Calculated results with some random noise added

## theta-Al2O3 in C2/m, hafnium–hafnium defect pair (Hf_Al–Hf_Al)
approximate HSE06 results
remark: the host may rearrange around Hf_Al–Hf_Al(-1)
E(-/0) - E_VBM: 6.07 eV

## monoclinic HfO2 in P21/c, Al on Hf's site next to a vacancy of O
approximate HSE06 results
E(2-/-) - E_VBM: 5.74 eV

## 4H-SiC in P63mc, C on Si's site next to C on Si's site
approximate HSE06 results
E(+/2+) - E_VBM: -0.15 eV

## cubic Y2O3 in Ia-3, interstitial H
approximate HSE06 results
E(-/+) - E_VBM: 3.55 eV

## wurtzite GaN in P63mc, C on Ga's site next to F on N's site
approximate HSE06 results
remark: the host may rearrange around C_Ga–F_N(-1); at or just beyond a band edge in HSE06
E(-/0) - E_VBM: 2.85 eV

## zinc-blende ZnSe in F-43m, In on Zn's site next to a vacancy of Zn
approximate HSE06 results
remark: the host may rearrange around In_Zn–v_Zn(+1)
E(0/+) - E_VBM: 0.58 eV

## ordered Hf0.5Zr0.5O2 in Pc, tungsten–aluminum defect pair (W_Hf–Al_Zr), ordered alloy
approximate HSE06 results
E(+/2+) - E_VBM: 1.19 eV

## 2H-AlN, nitrogen–germanium defect pair (N_i–Ge_Al)
approximate HSE06 results
E(0/+) - E_VBM: 1.78 eV

## wurtzite ZnO in P6_3mc, magnesium–silver defect pair (Mg_Zn–Ag_Zn)
approximate HSE06 results
E(-/0) - E_VBM: 0.91 eV

## HfSiO4 in I4_1/amd, vacancy–vacancy defect pair (V_O–V_O)
approximate HSE06 results
E(2+/4+) - E_VBM: 3.7 eV

## β-Ga2O3, lithium–fluorine defect pair (Li_Ga–F_O)
approximate HSE06 results
E(0/+) - E_VBM: 0.96 eV

## diamond cubic Si in Fd-3m, As on Si's site next to S on Si's site
approximate HSE06 results
E(0/+) - E_VBM: 1.56 eV

## α-quartz SiO2 in P3221, P on Si's site
approximate HSE06 results
E(-/+) - E_VBM: 6.46 eV

## C in Fd-3m, B on C's site next to interstitial C
approximate HSE06 results
E(-/0) - E_VBM: 2.02 eV

## beta-Si3N4, vacancy–germanium defect pair (V_N–Ge_Si)
approximate HSE06 results
E(-/0) - E_VBM: 3.08 eV

## monoclinic ZrO2, magnesium–gallium defect pair (Mg_Zr–Ga_Zr)
approximate HSE06 results
remark: the host may rearrange around Ga_Zr–Mg_Zr(0); the host may rearrange around Ga_Zr–Mg_Zr(-1)
E(-/0) - E_VBM: 0.38 eV

## periclase (MgO), vacancy–sodium defect pair (V_O–Na_Mg)
approximate HSE06 results
E(-/0) - E_VBM: 3.94 eV

## ZrSiO4 in I4_1/amd, vacancy–nitrogen defect pair (V_O–N_O)
approximate HSE06 results
remark: N_O–v_O(+1) has rearranged away from the named sites
E(+/2+) - E_VBM: 1.61 eV

## 2H-MoS2 in P6_3/mmc, chlorine–chlorine defect pair (Cl_S–Cl_S)
approximate HSE06 results
remark: Cl_S–Cl_S(+2) has its parts in two layers
E(+/2+) - E_VBM: 0.66 eV

## zincblende Si0.5Ge0.5 in F-43m, vacancy–phosphorus defect pair (V_Si–P_Si), ordered alloy
approximate HSE06 results
remark: P_Si–v_Si(-1) can rearrange into a lower defect; P_Si–v_Si(-2) can rearrange into a lower defect; P_Si–v_Si can rearrange into a lower defect
E(2-/-) - E_VBM: 0.52 eV

## zinc-blende GaSb in F-43m, Ga on Sb's site next to Ga on Sb's site
approximate HSE06 results
E(3-/2-) - E_VBM: 0.49 eV